Rough figures, taken from calculations and perturbed at random

formula, symmetry, system, method, remark, result
baddeleyite-type HfO2, -, "indium in place of one hafnium atom next to an extra, interstitial hydrogen atom", approximate HSE06, the host may rearrange around In_Hf(+1), binding energy (positive if they attract) (Fermi level at the host's own trapped hole's level) 0.38 eV
monoclinic ZrO2, -, hafnium in place of one zirconium atom paired with a missing oxygen atom, approximate HSE06, -, "complex binding energy, Hf_Zr(0) + v_O(+2) → Hf_Zr–v_O(+2) 0.16 eV"
bixbyite In2O3, Ia-3, Ge on In's site next to N on O's site, approximate HSE06, the host may rearrange around Ge_In–N_O(+5); Ge_In–N_O(+5) may not be converged, complex binding energy for total charge +5 -1.09 eV
InGaZnO4, P2/m, "Ga substituting for Zn immediately neighbouring substitutional Sn on the Ga site, an ordered alloy", approximate HSE06, -, binding energy (positive if they attract) (Ga_Zn(+1) + Sn_Ga(+1) → Ga_Zn–Sn_Ga(+2)) -0.14 eV
bulk hexagonal BN, -, Al_B-O_N pair, approximate HSE06, -, binding energy for E_F pinned at the valence band's top 1.17 eV
wurtzite AlN, -, Si_Al-Ti_Al pair, approximate HSE06, -, equilibrium binding energy at mid-gap -0.1 eV
2H-WS2, -, Nb_W-H_i pair, approximate HSE06, -, binding energy of the neutral pair 1.9 eV
wurtzite GaN, -, nearest-neighbour configuration of Ca on the Ga sublattice and the Ca-on-Ga substitution, approximate HSE06, -, binding energy (attraction positive) for Ca_Ga(-1) + Ca_Ga(0) → Ca_Ga–Ca_Ga(-1) 0.45 eV
"SiGe, ordered as zinc blende (the real alloy is random)", -, empty Ge lattice site and a single Ge vacancy on neighbouring sites, approximate HSE06, v_Ge–v_Ge(-2) can rearrange into a lower defect; a lower state of v_Ge–v_Ge(-2) may be missing; v_Ge(-1) can rearrange into a lower defect, binding energy (positive if they attract) (v_Ge(-1) + v_Ge(-1) → v_Ge–v_Ge(-2)) 1.68 eV
hexagonal La2O3, -, complex of a single N atom replacing O and Ge at a site normally held by La at nearest-neighbour separation, approximate HSE06, -, E_B (neutral) 2.86 eV
4H-SiC, -, vacancy on the C site paired with a H interstitial, approximate HSE06, -, charge-conserving binding energy for v_C(+2) + H_i(+1) → v_C–H_i(+3) 0.71 eV
rutile SnO2, -, single O vacancy adjacent to the Ta-on-Sn substitution, approximate HSE06, -, neutral complex dissociation energy -0.57 eV
"Hf0.5Zr0.5O2 in hafnia's polar orthorhombic form, with Hf and Zr in alternate (001) planes", -, complex of substitutional La on the Hf sublattice and Ta at a Hf site, approximate HSE06, -, complex binding energy for total charge -2 0.28 eV
HfSiO4, I41/amd, P on Si's site next to Y on Hf's site, approximate HSE06, some electrons of P_Si–Y_Hf(-4) may be the host's own; P_Si–Y_Hf(-4) may not be converged; some electrons of P_Si(-3) may be the host's own, binding energy (positive if they attract) (P_Si(-3) + Y_Hf(-1) → P_Si–Y_Hf(-4)) -0.67 eV
monoclinic Ga2O3, -, S_O substitution next to Ti on the Ga site, approximate HSE06, S_O–Ti_Ga(+5) may not be converged; S_O(+4) may not be converged; the host may rearrange around S_O(+4), binding energy (positive if they attract) (S_O(+4) + Ti_Ga(+1) → S_O–Ti_Ga(+5)) -0.9 eV
β-Si3N4, -, O atom at an interstitial site beside P replacing a Si atom, approximate HSE06, -, binding energy of the neutral pair 3.17 eV
zinc-blende BAs, -, substitutional carbon on the arsenic sublattice next to carbon substituting for arsenic, approximate HSE06, -, binding energy for all-neutral constituents 0.48 eV
cubic CaF2, -, interstitial F next to interstitial F, approximate HSE06, the host may rearrange around F_i(+1), binding energy (positive if they attract) (F_i(0) + F_i(+1) → F_i–F_i(+1)) 0.71 eV
alpha-Al2O3, R-3c, C on O's site next to Ga on Al's site, approximate HSE06, C_O–Ga_Al(+6) may not be converged; C_O(+6) may not be converged, binding energy with the Fermi level at the valence band's top -0.22 eV
zinc-blende GaAs, -, interstitial lithium beside beryllium replacing a gallium atom, approximate HSE06, -, binding energy with the Fermi level at the valence band's top 0.19 eV
rock-salt MgO, -, Na_Mg-Ti_Mg pair, approximate HSE06, -, pair binding energy at total charge +1 0.82 eV
ZrSiO4, I41/amd, F on O's site next to a vacancy of Si, approximate HSE06, F_O–v_Si can rearrange into a lower defect; v_Si(0) can rearrange into a lower defect; the host may rearrange around v_Si(0); v_Si can rearrange into a lower defect, binding energy in the neutral charge state 6.23 eV
c-Si, -, N_Si-Zn_Si pair, approximate HSE06, -, binding energy for N_Si(+1) + Zn_Si(-1) → N_Si–Zn_Si(0) 2 eV
wurtzite ZnO, -, H at an interstitial site paired with the H interstitial at nearest-neighbour distance, approximate HSE06, -, "complex binding energy, H_i(+1) + H_i(+1) + 2 e⁻ → H_i–H_i(0) 0.51 eV"